Estimated by a model fitted to DFT

## fluorite CaF2, Nb on Ca's site next to interstitial Cl
estimated HSE06 results
binding energy for Nb_Ca(+1) + Cl_i(-1) → Nb_Ca–Cl_i(0): 1.2 eV

## monoclinic HfO2, Fe_Hf-Sr_Hf pair
ML-HSE06 results
Fermi-level-dependent binding energy at mid-gap: -0.13 eV

## bixbyite In2O3, Be substituting for In adjacent to a single Sn atom replacing In
surrogate HSE06 results
remark: shallow levels aren't counted
transition level above valence band (+1/0): 0.86 eV

## ZB GaAs, Ga on As's site next to Zr on Ga's site
ML-predicted HSE06 results
binding energy (positive if they attract) (Ga_As(0) + Zr_Ga(+1) → Ga_As–Zr_Ga(+1)): 0.37 eV

## α-SnO (P4/nmm), molybdenum atom occupying a tin site paired with a niobium atom occupying a tin site
surrogate HSE06 results
binding energy of the neutral pair: 0.12 eV

## zinc-blende SiC, aluminum at a silicon site paired with a scandium atom occupying a silicon site
ML-predicted HSE06 results
Fermi-level-dependent binding energy at mid-gap: -0.48 eV

## Si-I, nearest-neighbour pair of Cu at an interstitial site and Pd at a site normally held by Si
ML-HSE06 results
remark: shallow levels aren't counted
distance of the 0/-1 level below the conduction band: 0.29 eV

## 3C-GaP, interstitial F directly beside substitutional Lu on the Ga site
surrogate HSE06 results
binding energy with the Fermi level at the valence band's top: 0.45 eV

## monoclinic ZrO2 (P21/c), Ga_Zr-In_Zr pair
ML-estimated HSE06 results
remark: shallow levels aren't counted
thermodynamic +1/0 level above the valence band: 0.42 eV

## InGaZnO4 (P2/m), complex of substitutional K on the In sublattice and Sc at an In site, an ordered alloy
surrogate HSE06 results
remark: shallow levels aren't counted
transition level above valence band (+2/+1): 0.03 eV

## alpha-quartz SiO2, substitutional Nb on the Si site immediately neighbouring the C-on-O substitution
ML-predicted HSE06 results
remark: shallow levels aren't counted
ε(+2/+1) referenced to the valence band edge: 1.46 eV

## wurtzite AlN, substitutional Mn on the Al site with the Zn_Al substitutional defect as its nearest neighbour
surrogate HSE06 results
remark: shallow levels aren't counted
location of ε(+1/0) above the valence band edge: 1.1 eV

## h-BN, complex of a Ba_B substitution and Be at a B site
ML-HSE06 results
remark: shallow levels aren't counted
depth of the 0/-1 level below the CBM: 3.01 eV

## alpha-Al2O3 (R-3c), Fe at an Al site paired with a vacancy on the Al site
ML-estimated HSE06 results
fixed-charge binding energy for Fe_Al(0) + v_Al(0) → Fe_Al–v_Al(0): 1.02 eV

## HfZrO4 (Pc), first-neighbour pair formed by a single Ta atom replacing Zr and the Al-on-Zr substitution, an ordered alloy
estimated HSE06 results
pair binding energy at total charge 0: 0.33 eV

## wurtzite GaN, substitutional As on the N sublattice paired with a F atom occupying a N site
ML-estimated HSE06 results
pair binding energy for a Fermi level at the conduction band's bottom: 0.84 eV

## hafnon, HfSiO4, Fe at an interstitial site immediately neighbouring W substituting for Si
ML-HSE06 results
binding energy at E_F = the conduction band's bottom: 0.18 eV

## diamond, O interstitial carrying total charge +2
surrogate HSE06 results
activation energy for migration: 4.17 eV

## Y2O3 (Ia-3), interstitially diffusing Cu with charge -1, bixbyite
ML-predicted r2SCAN results
diffusion barrier: 1.13 eV

## α-quartz GeO2 (P3121), vacancy of Ge next to a vacancy of Ge
ML-predicted HSE06 results
remark: shallow levels aren't counted
charge transition level (-1/-2) below the conduction band minimum: 1.99 eV

## β-Ga2O3, nearest-neighbour pair of substitutional Cu on the Ga site and Hf occupying one Ga site
ML-predicted HSE06 results
complex binding energy with E_F at the host's own trapped hole's level: -0.21 eV

## CuAu-I ordered InGaAs2 (P-4m2), La_In substitution next to tantalum on the indium site, an ordered alloy
ML-predicted HSE06 results
remark: shallow levels aren't counted
thermodynamic +1/0 level above the valence band: 0.59 eV

## anatase (TiO2), Li at a site normally held by Ti paired with the Be-on-Ti substitution at nearest-neighbour distance
estimated HSE06 results
remark: shallow levels aren't counted
-2/-3 thermodynamic level (from VBM): 1.57 eV

## 2H-MoS2 (P63/mmc), nearest-neighbour pair of one Sc atom in place of a host Mo atom and the N-on-S substitution
ML-HSE06 results
remark: shallow levels aren't counted
(-1/-2) level measured from the valence band maximum: 0.72 eV